- W, dilute O dopant: ML-r2SCAN heat of solution ΔH_sol from the pure element 1.21 eV
- CaPt9Cu23Ba3 (No. 146), (0001) slab: ML-RPBE H adsorption energy (RPBE) -0.40 eV